Estimates from a network trained on simulations (not simulated directly):

When Si on Ga's site in Ga19Sb15P4 (space group R3) is calculated with ML-HSE06 hybrid DFT (remark: further charges may be stable), the trap level Et − Ev (+/0) is 0.93 eV.
When Au1 Pd3 Y4 (space group Pmm2) is calculated with ML-r2SCAN meta-GGA, the predicted band-gap energy is 0.00 eV.
We ran ML-r²SCAN+rVV10 on Cl6 Cs3 I1 Mg2 (space group I4/mmm) and found that its formation enthalpy is -2.21 eV per atom.
We ran ML-r²SCAN with HSE06 band edges on the Cr_Ge defect in Ge3 N4 (space group Fd-3m) (remark: further charges may be stable) and found that its trap level Et − Ev (0/-) is 2.73 eV.
When the Sn(101)/WSSe monolayer (S side down) junction is calculated with ML-r²SCAN+rVV10 with HSE06 band edges (remark: this method failed a lab check), the n-type SBH is 0.53 eV.
We ran ML-r²SCAN with HSE06 band edges on Pt vacancy in Rb3Pt2O4 (space group Cmcm) (in the growth that favours it most) (remark: further charges may be stable) and found that its defect formation energy at mid-gap is 1.29 eV.
When H23C13BrO (space group P4/mmm) is calculated with ML-r²SCAN+rVV10, the formation enthalpy is -0.16 eV per atom.
We ran ML-r²SCAN+rVV10 on SbAsS (space group P-1) and found that its electron effective mass m* is 0.39 m_0.
We ran ML-r2SCAN meta-GGA on Ba7 Cu1 F48 Ir8 (space group P1) and found that its predicted band-gap energy is 0.21 eV.
We ran ML-r²SCAN with hybrid band edges on amorphous Sn0.6La0.4O1.8 on GaN (remark: a learned potential made the glass; this method failed a lab check) and found that its conduction band offset Ec(Sn0.6La0.4O1.8) − Ec(GaN) is -0.21 eV.
We ran ML-r²SCAN+rVV10 on bilayer VTe2 (remark: this method failed a lab check) and found that its separation work is 0.361 J m⁻².
We ran ML-r2SCAN meta-GGA on Cs3ZrF7 (space group P4/mbm) and found that its electron effective mass m* is 1.65 m_0.
We ran ML-r2SCAN meta-GGA on amorphous ZrO2 with a PbSi metal gate (remark: a learned potential made the glass; this method failed a lab check) and found that its effective work function is 4.15 eV.
When Ca1 Cu1 Ga2 Zn1 (space group Pmm2) is calculated with ML-r2SCAN meta-GGA, the predicted band-gap energy is 0.00 eV.
We ran ML-r²SCAN+U and HSE06 on Ga1 O4 V1 (space group Pnma) and found that its optical dielectric constant is 3.87.
When 75HfO2-17ZrO2-4GeO2-4TiO2 glass (mol%) is calculated with ML-r²SCAN+rVV10 (remark: a learned potential made the glass), the Young's modulus is 144 GPa.
We ran ML-HSE06 hybrid DFT on CuZnAlTe3 (space group Cm) and found that its predicted band-gap energy is 1.80 eV.
When Fe15Ca16IrSi32 (space group Im-3m) is calculated with ML-r2SCAN meta-GGA, the formation enthalpy is -0.39 eV per atom.
We ran ML-r²SCAN+rVV10 on Cs2 Na1 Se4 V1 (space group Fddd) and found that its bulk elastic modulus is 16.1 GPa.
We ran ML-r2SCAN meta-GGA on Ni79N21 glass (remark: a learned potential made the glass) and found that its mass density is 7.99 g/cc.
When B1 Cu2 Ga1 Se4 (space group I-4) is calculated with ML-HSE06 hybrid DFT, the static k value is 9.5.
When the (10-10) Br3 Tl1 surface (space group P-3c1) is calculated with ML-r²SCAN+rVV10, the E_vac − E_VBM is 7.45 eV.
We ran ML-r²SCAN+U on K1 Nb4 Ni2 O20 V4 (space group Pm) and found that its hole effective mass is 11.9 m_0.
We ran ML-HSE06 on a learned potential's paths on migration of the scandium vacancy in Mn3 O14 Pt1 Sc4 (space group P-1) (ion charge: 3, path: the easiest) and found that its diffusion barrier is 2.24 eV.